# Surrogate-model predictions

PaAcBa2N4 (P2/m) by ML-r2SCAN+rVV10 => estimated minimum vertical band gap in the presence of SOC 0.3 eV
Zn2SeO (P-4m2) by ML-HSE => estimated minimum vertical band gap in the presence of SOC 1.5 eV
C12H9FOS2 (P21) by ML-r2SCAN+rVV10 => estimated minimum vertical band gap in the presence of SOC 2.5 eV
Ca2H2Te (I4/mmm) by ML-HSE => estimated minimum vertical band gap in the presence of SOC 2.5 eV
Rb3GeF7 (Cm) by ML-GW (G0W0 from r2SCAN) => estimated minimum vertical band gap in the presence of SOC 8.8 eV
AuInI4 (C2/c) by ML-HSE => estimated minimum vertical band gap in the presence of SOC 2.4 eV
OsRu3GeSi3 (P21) by ML-r²SCAN => estimated minimum vertical band gap in the presence of SOC 0.5 eV
Ga4In6Te9C2S3 (C2/c) by ML-HSE => estimated minimum vertical band gap in the presence of SOC 1.4 eV
Ta4Fe2Sn2Ge2Ru5 (C2) by ML-r²SCAN => estimated minimum vertical band gap in the presence of SOC 0.7 eV
Mg3Be2Cd5Te5S5 (R-3) by ML-r2SCAN+rVV10 => estimated minimum vertical band gap in the presence of SOC 1.8 eV
Sr2Zn3Sb2O2 (I4/mmm) by ML-HSE => estimated minimum vertical band gap in the presence of SOC 0.3 eV
WCa6Sr3O12 (P-1) by ML-r²SCAN => estimated minimum vertical band gap in the presence of SOC 3.5 eV
In4Na12Ge3Te19 (Ccce) by ML-HSE => estimated minimum vertical band gap in the presence of SOC 1.4 eV
CsK3H4 (I4/mmm) by ML-HSE => estimated minimum vertical band gap in the presence of SOC 3.6 eV
CuKRbO2 (I4mm) by ML-r²SCAN => estimated minimum vertical band gap in the presence of SOC 1.0 eV
AuAsSe (Pca21) by ML-HSE => estimated minimum vertical band gap in the presence of SOC 1.1 eV
O12H28ClN (I-4) by ML-HSE => estimated minimum vertical band gap in the presence of SOC 6.6 eV
CaK6Cl8 (Fm-3m) by ML-HSE => estimated minimum vertical band gap in the presence of SOC 6.6 eV
ScIn17N18 (R3m) by ML-r2SCAN+rVV10 => estimated minimum vertical band gap in the presence of SOC 0.3 eV
CaTaSbO6 (P-31c) by ML-r²SCAN => estimated minimum vertical band gap in the presence of SOC 3.9 eV
Cd4Al6O12S (I-43m) by ML-r²SCAN => estimated minimum vertical band gap in the presence of SOC 3.4 eV
LaBrCl2 (P21/m) by ML-HSE => estimated minimum vertical band gap in the presence of SOC 5.0 eV
C2H2SbF3IN (P21/c) by ML-r2SCAN+rVV10 => estimated minimum vertical band gap in the presence of SOC 3.0 eV
HfZrS6 (Pm) by ML-r²SCAN => estimated minimum vertical band gap in the presence of SOC 1.6 eV
Na4Sn5Pb6Se6S9 (Immm) by ML-HSE => estimated minimum vertical band gap in the presence of SOC 0.6 eV
Ca3PbLi2O6 (C2/m) by ML-HSE => estimated minimum vertical band gap in the presence of SOC 3.8 eV
Bi2ZnS2F4 (I4/mmm) by ML-HSE => estimated minimum vertical band gap in the presence of SOC 2.4 eV
SnNa2O2S (Cmcm) by ML-r²SCAN => estimated minimum vertical band gap in the presence of SOC 2.5 eV
BiIn2GaS6 (C2/c) by ML-HSE => estimated minimum vertical band gap in the presence of SOC 2.1 eV
TlBrCl (Pm) by ML-HSE => estimated minimum vertical band gap in the presence of SOC 2.8 eV
BaSb2TeO6 (C2/c) by ML-HSE => estimated minimum vertical band gap in the presence of SOC 3.7 eV
K2SbHBr6 (Cm) by ML-r2SCAN+rVV10 => estimated minimum vertical band gap in the presence of SOC 2.8 eV